orthorhombic AlInN₂(100) [wurtzite (11-20)] contacted by α-Ta(110)
functional: ML-r²SCAN+rVV10 with HSE06 band edges
remark: this method failed a lab check
n-type Schottky barrier: 0.2 eV

Ho3Sc4Fe6Ir8 (P63mc), (10-10) surface
functional: ML-r2SCAN meta-GGA
surface energy: 2.0 J/m2

amorphous Si50Ta45Al5 oxide
functional: ML-HSE06 hybrid DFT
remark: a learned potential made the glass
predicted E_g (with band tails): 5.0 eV

Ca₂Al₃S₃O₁₂F₇ (P3)
functional: ML-r2SCAN meta-GGA
static dielectric constant: 7

Cs₂Tl₃AgBiSb (C2/c)
functional: ML-HSE06 hybrid DFT
predicted band gap: 0.4 eV

NaLa₂Zr₂Ta₃S₁₀ (Cm)
functional: ML-HSE06 hybrid DFT
predicted band gap: 0.6 eV

cubic PtP₂(110) on rock-salt LiF(100)
functional: ML-r²SCAN+rVV10
remark: this method failed a lab check
ideal work of separation (W_sep): 0.3 J/m2

Ba₇Bi₂Te₄ (P1), (111̄)-oriented surface, from the bulk band edges
functional: ML-HSE06 hybrid DFT
VBM depth below vacuum: 3.8 eV

Cr5(PO4)4 (P-1), (111) surface
functional: ML-r2SCAN meta-GGA
surface energy: 0.7 J/m2

cubic CdTe(100) contacted by cubic Fe₄N(111)
functional: ML-r²SCAN+rVV10 with HSE06 band edges
remark: this method failed a lab check
n-type Schottky barrier: 0.5 eV

Bi₂AuCl₁₂ (P1̄)
functional: ML-r²SCAN+rVV10
predicted band gap: 0.9 eV

cubic ZrC(100) on rhombohedral Tl₂O(0001)
functional: ML-r²SCAN+rVV10
remark: this method failed a lab check
ideal work of separation (W_sep): 0.6 J/m2

CsGdNiO₃ (Cmcm)
functional: ML-r2SCAN meta-GGA
average electron effective mass: 9 m_0

Sc2Ge3Te6 (R3m)
functional: ML-r²SCAN+rVV10
remark: without LO-TO splitting
ω_max(Γ): 246 cm-1

KRb₂Gd₃F₁₂ (Pnma), (001)-oriented surface
functional: ML-r2SCAN meta-GGA
VBM depth below vacuum: 6.9 eV

a-Ti₇₁B₂₉ (at.%)
functional: ML-r2SCAN meta-GGA
remark: a learned potential made the glass
energy of formation: -0.3 eV atom⁻¹

C₁₇H₁₀ClF₄N₃ (P1̄)
functional: ML-r²SCAN+rVV10
hole effective mass m_h*: 8 m_0

Yb₂B₂RuC₄ (Pbam)
functional: ML-r2SCAN meta-GGA
ħω_p: 1.7 eV

Rh₈Pt₂Al (C2/m)
functional: ML-r2SCAN meta-GGA
formation energy from the elements: -0.2 eV atom⁻¹

TiIrCuIn (F-43m)
functional: ML-r2SCAN meta-GGA
ħω_p: 3.6 eV

LaAl₀.₅Lu₀.₅O₃/Sr₀.₅Pb₀.₅SnO₃ interface, pseudomorphic on PbSnO₃(001)
functional: an ML model of a dielectric-dependent hybrid + SOC
remark: this method failed a lab check
conduction band lineup (Sr₀.₅Pb₀.₅SnO₃ measured from LaAl₀.₅Lu₀.₅O₃): -3.0 eV

MnP₈H₁₆S₃N₁₀ (R3)
functional: ML-r²SCAN+rVV10
average electron effective mass: 6 m_0

PbAg₁₂Zn₆Ge₅S₂₄ (Pna2₁)
functional: ML-r²SCANh
predicted band gap: 1.4 eV

CuAlS₂ (I4̄2d), gadolinium substituting for copper (Gd_Cu)
functional: ML-HSE06 hybrid DFT
remark: further charges may be stable; 4f levels left out
ε(+/0) − E_v: 2.0 eV

ordered Mg₀.₂₅Zn₀.₇₅S (R3m)
functional: ML-r²SCAN+rVV10
average linear thermal expansion coefficient at 300 K: 6 ×10⁻⁶ K⁻¹

RuCo2 (Fd-3m), (111) surface
functional: ML-r2SCAN meta-GGA
energy of adsorption of OH (r²SCAN meta-GGA): -0.6 eV

beta-RbNdMo₂O₈, hydrogen interstitial defect (Hᵢ)
functional: ML-HSE06 hybrid DFT
remark: further charges may be stable; 4f levels left out
ε(+/0) − E_v: 3.9 eV

crystalline W₃MoC₄ on top of amorphous HfSiO₄, interfacial oxygen 7 nm⁻²
functional: ML-r2SCAN meta-GGA
remark: a learned potential made the glass
ideal work of separation with unrelaxed surfaces: 1.4 J/m2

K₂RbPdBr₄Cl (P1)
functional: ML-r²SCAN+rVV10
hole effective mass m_h*: 9 m_0

glassy (SiO₂)₀.₆₇₅(La₂O₃)₀.₂₆₅(B₂O₃)₀.₀₆
functional: ML-r²SCAN+rVV10
remark: a learned potential made the glass
energy of formation: -3.3 eV atom⁻¹

ordered CdTe₀.₅S₀.₅ (I4̄2d), vacancy on the cadmium sublattice (V_Cd), under the most favorable growth conditions for the defect
functional: ML-r²SCAN+rVV10 with HSE06 band edges
remark: further charges may be stable
formation energy with the Fermi level at midgap: 1.7 eV

Cu3CrTe4 (P-43m), (211) surface
functional: ML-r2SCAN meta-GGA
vacuum work function: 4.9 eV